Compound & Space group & Method & Resistivity–mean free path product along the worst axis [×10⁻¹⁶ Ω m²] \\
\hline
RuY$_{2}$Zn$_{4}$ & P4/nmm & ML-DFT-r2SCAN & 85 \\
CaPd4Au3 & Pmma & ML-DFT-r2SCAN & 22 \\